intermetallic Ag₂SnZn₄ (Immm, orthorhombic) was studied in ML-r²SCAN, where its shear elastic modulus equals 22.4 GPa. A H interstitial defect in arsenic trisulfide (P1̄, triclinic) was studied in ML-HSE06 (remark: further charges may be stable), where its transition level ε(1+/0) measured from the VBM equals 1.40 eV.